Estimated by a model fitted to DFT

When FeCo(110) on Pt(100) is calculated with ML-estimated r2SCAN+rVV10, the W_sep is 4.9 J m-2.
We ran ML-estimated r2SCAN+rVV10 on MgB7(001) on NiCl2(0001) and found that its W_sep is 0.39 J m-2.
We ran ML-estimated r2SCAN+rVV10 on CoSi(100) on YGe(001) and found that its W_sep is 2.27 J m-2.
When Ti(0001) on K2Se(111) is calculated with ML-estimated r2SCAN+rVV10 (remark: this method failed a lab check: work of separation), the W_sep is 0.72 J m-2.
When Fm-3m Cs2TeCl6(100) on F-43m SiC(111)A is calculated with ML-estimated r2SCAN+rVV10, the W_sep is 0.53 J m-2.
We ran ML-estimated r2SCAN+rVV10 on VNi3(001) on YbSi2(11-20) and found that its W_sep is 3.34 J m-2.
We ran ML-estimated r2SCAN+rVV10 on Cu(100) on ZnSe(111)A (remark: this method failed a lab check: work of separation) and found that its W_sep is 1.19 J m-2.
We ran ML-estimated r2SCAN+rVV10 on a film of Al(111) on Al-terminated 211 MAX-structured Ti2AlC(0001) (remark: this method has passed no lab check, and failed one on pairs that react) and found that its W_sep is 2.07 J m-2.